A fitted model's guesses for possibly hypothetical materials (not simulated directly)

We ran ML-r²SCAN+rVV10 on rhombohedral Na3AuO2 (space group R-3c) (at a temperature of 300 K) and found that its κ_lat (grain size 100 nm) is 2.7 W/m-K.
We ran ML-DFT (r2SCAN) on monoclinic Sr2Mg3H5F5 (space group P21/m) (at a temperature of 300 K) and found that its κ_lat (grain size 100 nm) is 2.4 W/m-K.
When AgAl3Sb2Te2 (space group P-4m2) (at 300 K) is calculated with ML-DFT (r2SCAN), the κ_lat (grain size 100 nm) is 2.2 W/m-K.
We ran ML-r²SCAN+U on orthorhombic CuZnO2 (space group Pna21) (at a temperature of 300 K) and found that its κ_lat (grain size 100 nm) is 6 W/m-K.
We ran ML-DFT (r2SCAN) on monoclinic Sn2MgGeSeTe3 (space group Cm) (at a temperature of 300 K) and found that its κ_lat (grain size 100 nm) is 0.9 W/m-K.
We ran ML-DFT (r2SCAN) on trigonal YLi2InO4 (space group P-3m1) (at a temperature of 300 K) and found that its κ_lat (grain size 100 nm) is 5 W/m-K.
We ran ML-r²SCAN+U on orthorhombic MgNi4O5 (space group Immm) (at a temperature of 300 K) and found that its κ_lat (grain size 100 nm) is 12 W/m-K.
We ran ML-r²SCAN+U on tetragonal CrTeTaO6 (space group P42nm) (at a temperature of 300 K) and found that its κ_lat (grain size 100 nm) is 6 W/m-K.
We ran ML-r²SCAN+rVV10 on monoclinic BiIn2GaO6 (space group P21/m) (at a temperature of 300 K) and found that its κ_lat (grain size 100 nm) is 3.2 W/m-K.
We ran ML-DFT (r2SCAN) on CsScTe4P2Se2 (space group Cm) (at 300 K) and found that its κ_lat (grain size 100 nm) is 0.41 W/m-K.
When LaAsO4 (space group C2/c) (at 300 K) is calculated with ML-DFT (r2SCAN), the κ_lat (grain size 100 nm) is 3.1 W/m-K.
When hexagonal BaAgP (space group P63/mmc) (at a temperature of 300 K) is calculated with ML-r²SCAN+rVV10, the κ_lat (grain size 100 nm) is 3.1 W/m-K.
We ran ML-DFT (r2SCAN) on monoclinic SrFeCu3B2S8 (space group Cc) (at a temperature of 300 K) and found that its κ_lat (grain size 100 nm) is 0.9 W/m-K.
We ran ML-DFT (r2SCAN) on cubic Ba2PdPuO6 (space group Fm-3m) (at a temperature of 300 K) and found that its κ_lat (grain size 100 nm) is 3.5 W/m-K.
When MgBr2 (space group R-3m) (at 300 K) is calculated with ML-r²SCAN+rVV10, the κ_lat (grain size 100 nm) is 3.3 W/m-K.
When monoclinic Ag4PbP12 (space group Cm) (at a temperature of 300 K) is calculated with ML-DFT (r2SCAN), the κ_lat (grain size 100 nm) is 0.8 W/m-K.